## Mg3ZnPd3Au2 (space group Pm)
ML-r2SCAN results
unscreened plasma frequency: 6.2 eV

## SrTi3CS5 (space group P-1)
ML-r2SCAN results
predicted E_gap: 0.1 eV

## Nb2NiGe8Ir (space group P3)
ML-PBEsol results
bulk modulus B0: 139 GPa

## amorphous Au91Sc9 oxynitride with 33% N
an ML model of a learned potential results
density ρ: 5.0 g/cm3